Estimates, from a fitted model

Columns: ML-estimated Debye temperature θ_D [kelvin]; ML-estimated mean atomic volume [Å³]; ML-estimated temperature of fusion [K]; ML-estimated room-temperature thermal conductivity [W/mK]
La₂Re₃Si₅ (lanthanum rhenium silicide) 347, 17.99, 2100, 4.8
Fe₀.₁₉Rh₁.₈₁ intermetallic [Pm3̄m, No. 221] 443, 13.73, 1900, 61
Bi₂O₄Pb₂Se₂Y 205, 20.1, 1300, 0.9
AlB₆ (aluminum boride) 953, 8.38, 1700, 80
ErHg₃ intermetallic 144, 22.3, 1100, 25
LiSe3 198, 22.9, 600, 1.3
LuIrC 287, 14.84, 2300, 14
SrHf₂ intermetallic 179, 29.7, 1600, 12
YbSm₂Co₈Ge₆ (ytterbium samarium cobalt germanide) 384, 15.04, 1600, 13
Se₀.₉S₀.₁ 153, 27.1, 470, 1.1
TeBiSe 150, 30.7, 930, 0.9
CdPrIn9Au14 155, 20.3, 930, 18
Hf₂Ni₀.₈₆Fe₀.₁₄ intermetallic 194, 18.08, 1500, 3.0
Ni₃Re₇ intermetallic [P6₃/mmc, No. 194] 432, 13.49, 2400, 40
Rb3BeCu2Sb3 186, 30.9, 960, 1.4
GePdY 302, 19.11, 1800, 13
K₃O₆SbZn₂ 377, 14.20, 1500, 1.9
CaNi₃N (calcium nickel nitride) [Pm3̄m, No. 221] 332, 12.52, 1400, 18
C₄Dy₄O₃ 344, 14.25, 2200, 4.9
CrSe₃Si 262, 22.0, 1200, 2.0
Ce₅Hf₄ intermetallic 150, 28.8, 1200, 3.3
YNi₄As (yttrium nickel arsenide) 373, 13.92, 1600, 19
GdRu2Pb 242, 18.96, 1700, 15
CMgNa₃O₇V [P2₁/m, No. 11] 456, 12.22, 1100, 1.8